Surrogate-model predictions

formula & method & work of separation (WoS) [J/m2] \\
\hline
Fd-3m LaRu2(100) on P21/m ZrTe3(001) & ML-predicted r2SCAN+rVV10 & 1.78 \\
hexagonal Ta4AlC3(0001) deposited on monoclinic Ta2Te3(20-1) & ML-predicted r2SCAN+rVV10 & 1.57 \\